Surrogate-model predictions

At the ML-predicted r2SCAN+rVV10 level, tetragonal MoSi2(101) deposited on cubic LaTe(100) shows a work of separation W_sep of 1.7 J/m².
According to ML-predicted r2SCAN+rVV10, P21/m ZrSe3(101) on Pbca ZnAs(010) has a work of separation W_sep of 0.4 J/m².
At the ML-predicted r2SCAN+rVV10 level, P63/mmc TaS2(0001) on I-42d CdGeAs2(110) (remark: this method failed a lab check: work of separation) shows a work of separation W_sep of 0.3 J/m².
At the ML-predicted r2SCAN+rVV10 level, orthorhombic BaZnF4(110) deposited on orthorhombic Na2PtO2(001) shows a work of separation W_sep of 1.1 J/m².
According to ML-predicted r2SCAN+rVV10, cubic Ca(110) deposited on tetragonal CuMnAs(001) has a work of separation W_sep of 2.5 J/m².
At the ML-predicted r2SCAN+rVV10 level, cubic NbO(100) deposited on tetragonal Hf2Ge(101) shows a work of separation W_sep of 3.1 J/m².
According to ML-predicted r2SCAN+rVV10, orthorhombic PdGe(101) deposited on orthorhombic LaOS(110) (remark: this method failed a lab check: work of separation) has a work of separation W_sep of 0.9 J/m².
According to ML-predicted r2SCAN+rVV10, orthorhombic Ag2BaSnS4(010) deposited on trigonal Ge2As2Te5(0001) has a work of separation W_sep of 0.3 J/m².
At the ML-predicted r2SCAN+rVV10 level, cubic Pd13Te3(111) deposited on cubic TbHg(111) shows a work of separation W_sep of 3.8 J/m².
According to ML-predicted r2SCAN+rVV10, Ag(001) on Ta-terminated aluminium diboride-type TaB2(0001) (remark: this method has passed no lab check, and failed one on pairs that react) has a work of separation W_sep of 3.2 J/m².
According to ML-predicted r2SCAN+rVV10, Re(0001) on ζ-Fe2N-type Mo2C(101) (remark: this method has passed no lab check, and failed one on pairs that react) has a work of separation W_sep of 4.5 J/m².
At the ML-predicted r2SCAN+rVV10 level, P63/mmc Be(0001) on Pnma YF3(101) (remark: this method failed a lab check: work of separation) shows a work of separation W_sep of 0.4 J/m².
At the ML-predicted r2SCAN+rVV10 level, I4/mcm Hf2Si(211) on P-3m1 MgBe2N2(0001) (remark: this method failed a lab check: work of separation) shows a work of separation W_sep of 1.5 J/m².
According to ML-predicted r2SCAN+rVV10, fcc Pt(111) deposited on monoclinic CoGe(100) has a work of separation W_sep of 3.7 J/m².
According to ML-predicted r2SCAN+rVV10, perovskite Ti3AlN(110) deposited on hexagonal TiB2(10-11) has a work of separation W_sep of 4.5 J/m².
According to ML-predicted r2SCAN+rVV10, Fm-3m NaH(100) on I4/mmm K2HgO2(001) has a work of separation W_sep of 0.2 J/m².
According to ML-predicted r2SCAN+rVV10, cubic HfRu(111) deposited on tetragonal Ba2CaWO6(101) (remark: this method failed a lab check: work of separation) has a work of separation W_sep of 1.9 J/m².
At the ML-predicted r2SCAN+rVV10 level, P213 CoSi(100) on P63/mmc Hf2S(10-10) shows a work of separation W_sep of 2.7 J/m².
According to ML-predicted r2SCAN+rVV10, fcc Pb(110) deposited on B1 NaI(110) (remark: this method failed a lab check: work of separation) has a work of separation W_sep of 0.3 J/m².
According to ML-predicted r2SCAN+rVV10, Im-3m K(100) on P4/mmm Ba2Nb5O9(001) has a work of separation W_sep of 1 J/m².
According to ML-predicted r2SCAN+rVV10, hexagonal Hf5Si3(10-11) deposited on tetragonal MnF2(110) (remark: this method failed a lab check: work of separation) has a work of separation W_sep of 2.3 J/m².
According to ML-predicted r2SCAN+rVV10, B2 YAg(111) deposited on tetragonal ZrH2(101) has a work of separation W_sep of 1.8 J/m².
According to ML-predicted r2SCAN+rVV10, CsCl-type NdZn(110) deposited on hexagonal Zr(0001) has a work of separation W_sep of 2.7 J/m².
At the ML-predicted r2SCAN+rVV10 level, cubic FeRh(100) deposited on cubic CaS(100) (remark: this method failed a lab check: work of separation) shows a work of separation W_sep of 1.3 J/m².